compound & symmetry & system & functional & remark & result \\
\hline
amorphous In–Ge–Se (17 at.% In, 13 at.% Ge and 70 at.% Se) & - & - & ML-r2SCAN with HSE06's shift & a learned potential made the glass; this method failed a lab check & predicted Tauc gap 1.51 eV \\
HfTi on top of a-HfO₂ & - & - & ML-r²SCAN & a learned potential made the glass & unrelaxed work of separation 4.14 J/m² \\
RbHgBrCl2 & Cmcm & - & ML-HSE & - & predicted band gap 3.08 eV \\
NiO₆SnZr & P2₁/c, #14 & (100) face & ML-r²SCAN & - & surface energy 1.26 J/m2 \\
CaSn₃/CdS(0001) metal-semiconductor junction & - & - & ML-r²SCAN & - & interface energy -1.08 J/m² \\
Ba2FeO3F & P4/nmm & (100) surface, from the bulk band edges & ML-r2SCAN+U & - & ionization potential 3.90 eV \\
Ge₄Ni₁₅Zn & P4/mmm, #123 & - & ML-r²SCAN & - & resistivity at 300 K 42.7 μΩ cm \\
Ni₁₇Zr₂ & P6₃/mmc, #194 & - & ML-r²SCAN & - & formation energy -0.16 eV/atom \\
orthorhombic Zr₂Se(010)/cubic BeS(110) interface & - & - & ML-r2SCAN+rVV10 with HSE06 band edges & this method failed a lab check & electron barrier 1.16 eV \\
In2Te & Immm & (110) surface & ML-DFT-LDA & - & surface energy 0.37 J/m2 \\
CdCu6Si3Hg2Te12 & P21 & Cu vacancy & ML-r2SCAN with HSE06 band edges & further charges may be stable & transition level above valence band (0/-1) 0.03 eV \\
N₂O₆Sn₃Zn₃ & R3̄m, #166 & (101̄1) face & ML-r²SCAN & - & surface energy 1.29 J/m2 \\